Properties predicted by machine learning for real and hypothetical materials (not calculations):

amorphous hafnium tungsten aluminum oxynitride (W/(Hf+W+Al) = 0.14, Al/(Hf+W+Al) = 0.09, N/(N+O) = 0.44) by ML-r2SCAN+rVV10 (remark: a learned potential made the glass) -> mass density (ρ) 9.21 g/cm^3
amorphous hafnium strontium zirconium oxynitride (Sr/(Hf+Sr+Zr) = 0.12, Zr/(Hf+Sr+Zr) = 0.09, N/(N+O) = 0.17) by ML-r2SCAN+rVV10 (remark: a learned potential made the glass) -> mass density (ρ) 8.61 g/cm^3
amorphous Sn0.5Si0.3Ga0.2O1.9 by ML-r2SCAN+rVV10 (remark: a learned potential made the glass) -> mass density (ρ) 4.96 g/cm^3
amorphous Zr0.79Al0.11Si0.1O1.94 by ML-r2SCAN+rVV10 (remark: a learned potential made the glass) -> mass density (ρ) 5.00 g/cm^3
amorphous Fe0.59Mg0.18Y0.07B0.16 by ML-r2SCAN (remark: a learned potential made the glass) -> mass density (ρ) 5.54 g/cm^3
amorphous Au0.59B0.16P0.25 by ML-r2SCAN (remark: a learned potential made the glass) -> mass density (ρ) 12.10 g/cm^3
amorphous Ba0.42Ga0.34Si0.24O1.41 by ML-r2SCAN+rVV10 (remark: a learned potential made the glass) -> mass density (ρ) 4.64 g/cm^3
amorphous Zn0.68Ge0.21In0.11O1.27 by ML-r2SCAN+rVV10 (remark: a learned potential made the glass) -> mass density (ρ) 5.45 g/cm^3
amorphous Nb0.62Zr0.38O2.31 by ML-r2SCAN+rVV10 (remark: a learned potential made the glass) -> mass density (ρ) 4.79 g/cm^3
amorphous Ge0.26Sb0.57Te0.06Se0.11 by ML-r2SCAN+rVV10 (remark: a learned potential made the glass) -> mass density (ρ) 5.81 g/cm^3
amorphous Ti0.67Si0.07B0.26 by ML-r2SCAN (remark: a learned potential made the glass) -> mass density (ρ) 4.43 g/cm^3
amorphous Si47Nb39La14 oxide by ML-r2SCAN+rVV10 (remark: a learned potential made the glass) -> mass density (ρ) 3.73 g/cm^3
amorphous Co30Fe49Nb21 by ML-r2SCAN (remark: a learned potential made the glass) -> mass density (ρ) 8.32 g/cm^3
amorphous Si96Pb4 oxynitride with 29% N by ML-r2SCAN+rVV10 (remark: a learned potential made the glass) -> mass density (ρ) 2.75 g/cm^3
amorphous Ta0.48Fe0.33Ga0.06B0.13 by ML-r2SCAN (remark: a learned potential made the glass) -> mass density (ρ) 13.12 g/cm^3
amorphous Zr61Au30Cu9 by ML-r2SCAN (remark: a learned potential made the glass) -> mass density (ρ) 9.90 g/cm^3